These calculated values have been blurred a little, so none is exact.

Result for Al0.25Ga0.75N on GaN(0001) with F incorporated interstitially at the interface (2.85×10¹⁴ atoms/cm²), approximate r²SCAN level, segregation energy from bulk Al0.25Ga0.75N: -0.06 eV.
The segregation energy from bulk In0.5Ga0.5P for Ga- or In-site B at the In0.5Ga0.5P-on-GaAs(001) interface (1.56×10¹⁴ atoms/cm²), according to approximate r²SCAN, is about -0.04 eV.
With exchange and correlation described by approximate HSE, the dopant segregation energy (interface minus Si bulk) for O_i at the Si0.75Ge0.25/Si(001) heterointerface (1.69×10¹⁴ atoms/cm²) (remark: the alloy is an ordered stand-in; a nearly equal site gives another shift) is about 0.02 eV.
Here the segregation energy from bulk Si0.5Ge0.5 for Mg in place of Ge or Si at the interface of Si0.5Ge0.5 on Si(001) (1.69×10¹⁴ per cm²) (remark: the alloy is an ordered stand-in) is given by approximate HSE as 0.10 eV.
The segregation energy from bulk In0.5Al0.5P for In0.5Al0.5P on In0.5Ga0.5P(001) with F incorporated interstitially at the interface (1.55×10¹⁴ atoms/cm²), according to approximate HSE, is -0.04 eV.
The short answer is that the approximate r²SCAN segregation energy from bulk Si0.5Ge0.5 for the Si0.5Ge0.5/Si(001) heterostructure with an interfacial Ge or Si atom replaced by P (1.69×10¹⁴ atoms/cm²) (remark: the alloy is an ordered stand-in) is about -0.14 eV.
